# Output of a DFT surrogate for possibly hypothetical materials (not simulated directly)

Task: estimate the ML-DFT (r2SCAN) result for Lu3GaS6 in Cmc21.
Answer: ion-clamped dielectric constant 6.09

Task: estimate the ML-DFT (r2SCAN) result for Ni5InSb in P4/mmm.
Answer: shear elastic modulus 61 GPa

Task: estimate the ML-r2SCAN+rVV10 result for amorphous Si60Y40 oxynitride with 50% N (remark: a learned potential made the glass).
Answer: Young's modulus E 133 GPa

Task: estimate the ML-DFT (r2SCAN) result for SrCu3Si4O12 in Im-3.
Answer: hole eff. mass 5.0 mₑ